Estimated by a model fitted to DFT

estimated HSE06 gives a nearest-neighbor pair of a vacant O site and a Cd atom occupying a Hf site in monoclinic HfO2 a fixed-charge binding energy for Cd_Hf(0) + v_O(+2) → Cd_Hf–v_O(+2) of 1.06 eV.